Estimated by a model fitted to DFT

| formula | symmetry | system | method | remark | result |
|---|---|---|---|---|---|
| corundum (alumina) | - | complex of a Ge atom occupying an Al lattice site and a Sr atom occupying an Al lattice site (GeAl–SrAl) | estimated hybrid DFT (HSE06) | shallow levels aren't counted | charge-state transition level (-4/-2) referenced to the VBM 8 eV |
| zircon-type ZrSiO4 | - | complex of an Al atom occupying a Zr lattice site and the Fe interstitial (Al_{Zr}–Fe_{i}) | surrogate hybrid DFT (HSE06) | shallow levels aren't counted | charge-state transition level (0/+1) referenced to the VBM 3.17 eV |
| 4H-silicon carbide | - | complex of a Ga atom occupying a Si lattice site and a Ni atom occupying a Si lattice site (GaSi–NiSi) | estimated hybrid DFT (HSE06) | shallow levels aren't counted | charge-state transition level (0/+1) referenced to the VBM 0.11 eV |
| alpha-quartz silica | P3221, #154 | complex of an As atom occupying an O lattice site and a Hf atom occupying a Si lattice site (AsO–HfSi) | estimated hybrid DFT (HSE06) | shallow levels aren't counted | charge-state transition level (0/+1) referenced to the VBM 3.09 eV |
| monoclinic zirconia | P21/c, #14 | complex of a Hf atom occupying a Zr lattice site and a K atom occupying a Zr lattice site (HfZr–KZr) | ML-hybrid DFT (HSE06) | shallow levels aren't counted | charge-state transition level (-3/-1) referenced to the VBM 1.79 eV |
| h-boron nitride | - | complex of a F atom occupying a N lattice site and a B-site vacancy (FN–VB) | ML-predicted hybrid DFT (HSE06) | shallow levels aren't counted | charge-state transition level (-2/-1) referenced to the VBM 4.63 eV |
| HZO | Pc, #7 | complex of a Be atom occupying a Zr lattice site and a N atom occupying an O lattice site (BeZr–NO), modeled as an ordered alloy | estimated hybrid DFT (HSE06) | shallow levels aren't counted | charge-state transition level (+1/+2) referenced to the VBM 2.21 eV |
| gallium nitride | - | complex of an O atom occupying a N lattice site and the C interstitial (O_{N}–C_{i}) | ML-hybrid DFT (HSE06) | shallow levels aren't counted | charge-state transition level (+1/+2) referenced to the VBM 1 eV |
| zinc oxide | - | complex of an O-site vacancy and the Ni interstitial (V_{O}–Ni_{i}) | ML-estimated hybrid DFT (HSE06) | shallow levels aren't counted | charge-state transition level (+2/+3) referenced to the VBM 0.6 eV |
| hexagonal lanthanum oxide | - | complex of a Cd atom occupying a La lattice site and a La-site vacancy (CdLa–VLa) | ML-hybrid DFT (HSE06) | shallow levels aren't counted | charge-state transition level (-2/-1) referenced to the VBM 1.21 eV |
| monoclinic gallium oxide | - | complex of a Cu atom occupying a Ga lattice site and a Fe atom occupying a Ga lattice site (CuGa–FeGa) | ML-estimated hybrid DFT (HSE06) | shallow levels aren't counted | charge-state transition level (-2/-1) referenced to the VBM 2.97 eV |
| rutile SnO2 | P42/mnm | Br on O's site next to a vacancy of Sn | ML-predicted hybrid DFT (HSE06) | shallow levels aren't counted | charge-state transition level (-1/0) referenced to the VBM 1.98 eV |